None of the values below was calculated or measured; each is a machine-learned estimate of what the named method would yield. Some random noise has been added.

The value we adopt for the ML-predicted HSE06 binding energy (separated minus paired, all defects neutral) of a substitutional Y atom as a nearest neighbour of a substitutional Pt atom in Si is about 1.84 eV.
Density functional theory with ML-predicted HSE06 puts the complex binding energy (sum of the two neutral formation energies minus that of the neutral pair) for interstitial Nb next to substitutional N on the Ge site in SiGe, ordered as zinc blende (the real alloy is random) at 2.5 eV.
System: the first-neighbour pair formed by the Li interstitial and an interstitial W atom in SiGe, ordered as zinc blende (the real alloy is random); functional: ML-predicted HSE06; pair binding energy (neutral charge states, negative if unbound): 1.0 eV.
Turning to a complex of vanadium at an interstitial site and an interstitial Ag atom at nearest-neighbour separation in Ge (remark: all defects neutral), the ML-predicted HSE06 pair binding energy amounts to about 0.5 eV.
